Estimates for ideal, clean interfaces

P4/mmm TiAl(001)/Pnma Sr2Sn(001) was studied in surrogate r2SCAN+rVV10 (remark: this method failed a lab check: work of separation), where its W_sep equals 1.74 J m⁻². Pnma LaScO3(001)/F-43m ZnSe(100) was studied in surrogate r2SCAN+rVV10, where its W_sep equals 0.93 J m⁻². Pa-3 PdAs2(100)/I4/mmm Ba2PbO4(001) was studied in surrogate r2SCAN+rVV10 (remark: this method failed a lab check: work of separation), where its W_sep equals 1.62 J m⁻². Within surrogate r2SCAN+rVV10, P-3m1 Ag2F(10-10)/R-3m CuAlO2(01-12) (remark: this method failed a lab check: work of separation) is found to have a W_sep of 1.32 J m⁻². P4/mmm TiAlN2(001) [rock salt (100)]/P-3m1 MgBe2N2(10-11) was studied in surrogate r2SCAN+rVV10 (remark: this method failed a lab check: work of separation), where its W_sep equals 2.09 J m⁻². P-6m2 LiPd(0001)/P-6m2 NbN(10-10) was studied in surrogate r2SCAN+rVV10, where its W_sep equals 2.59 J m⁻². Within surrogate r2SCAN+rVV10, I41md NbAs(103)/I41/a SrZnF4(112) (remark: this method failed a lab check: work of separation) is found to have a W_sep of 0.79 J m⁻². P-6m2 MoP(10-10)/Fm-3m PbSe(100) was studied in surrogate r2SCAN+rVV10 (remark: this method failed a lab check: work of separation), where its W_sep equals 1.04 J m⁻². Pm-3m NbIr3(100) on Pnnm InS(100) was studied in surrogate r2SCAN+rVV10 (remark: this method failed a lab check: work of separation), where its W_sep equals 2.55 J m⁻². I4/mcm Mo5Si3(110)/R-3m Y2C(10-14) was studied in surrogate r2SCAN+rVV10, where its W_sep equals 2.59 J m⁻². Pnma BaI2(100)/F-43m BeSe(100) was studied in surrogate r2SCAN+rVV10, where its W_sep equals 0.69 J m⁻². Fd-3m CoAl2O4(110)/F-43m BeTe(110) was studied in surrogate r2SCAN+rVV10, where its W_sep equals 1.62 J m⁻². Within surrogate r2SCAN+rVV10, I4/mcm Ta2Ni(211)/P63mc GaN(10-10) (remark: this method failed a lab check: work of separation) is found to have a W_sep of 3.51 J m⁻². Pn-3m SiC2N4(100)/Fm-3m CaSe(100) was studied in surrogate r2SCAN+rVV10, where its W_sep equals 0.81 J m⁻². P63/mmc NiSb(10-10)/P-6m2 MoP(10-10) was studied in surrogate r2SCAN+rVV10, where its W_sep equals 1.16 J m⁻². P-31c Ti6O(0001) on I4/mmm In(110) was studied in surrogate r2SCAN+rVV10, where its W_sep equals 2.73 J m⁻². Within surrogate r2SCAN+rVV10, Fd-3m LiGa(110)/Fddd Sc2S3(001) (remark: this method failed a lab check: work of separation) is found to have a W_sep of 1.13 J m⁻². Pm-3m TbHg(100) on Cmcm NiB(010) was studied in surrogate r2SCAN+rVV10, where its W_sep equals 3.16 J m⁻². Pm-3m YPd3(110)/I41/amd Mo2N(100) was studied in surrogate r2SCAN+rVV10, where its W_sep equals 3.07 J m⁻². Within surrogate r2SCAN+rVV10, the Re(0001)/rhenium diboride-type ReB2(11−20) interface (remark: this method has passed no lab check, and failed one on pairs that react) is found to have a W_sep of 5.48 J m⁻². Fd-3m YPt2(100)/Pm-3m AuZn(110) was studied in surrogate r2SCAN+rVV10, where its W_sep equals 2.9 J m⁻². C2/m CuAl(11-2)/Pm-3m Sr3SnO(110) was studied in surrogate r2SCAN+rVV10, where its W_sep equals 1.29 J m⁻². Pm-3m Ni3Si(111)/Pm-3m TiRu(111) was studied in surrogate r2SCAN+rVV10, where its W_sep equals 4.27 J m⁻². Within surrogate r2SCAN+rVV10, P63/mmc Zr(0001)/P63/mmc MnSb(10-10) is found to have a W_sep of 2.77 J m⁻². Within surrogate r2SCAN+rVV10, Pnma TiB(101)/Pm-3m ThTe(110) is found to have a W_sep of 2.46 J m⁻². Within surrogate r2SCAN+rVV10, Fm-3m ZrB12(110)/R-3c NdAlO3(11-20) (remark: this method failed a lab check: work of separation) is found to have a W_sep of 2.35 J m⁻². Cmc21 Ag5SbS4(110)/P212121 BaGeO3(001) was studied in surrogate r2SCAN+rVV10, where its W_sep equals 0.37 J m⁻². Within surrogate r2SCAN+rVV10, R-3m Pt2Te3(0001)/Imma BaPbO3(110) (remark: this method failed a lab check: work of separation) is found to have a W_sep of 0.75 J m⁻². Within surrogate r2SCAN+rVV10, Fd-3m YNi2(111)/F-43m NiMnSb(100) is found to have a W_sep of 3.31 J m⁻². Within surrogate r2SCAN+rVV10, F-43m ZnTe(100)/Fm-3m LiH(100) is found to have a W_sep of 0.43 J m⁻². Within surrogate r2SCAN+rVV10, P-3m1 CaCd2Sb2(0001)/F-43m GaAs(111)B is found to have a W_sep of 1.13 J m⁻². Im-3m W(110)/I-42d AgAlSe2(101) was studied in surrogate r2SCAN+rVV10 (remark: this method failed a lab check: work of separation), where its W_sep equals 2.05 J m⁻².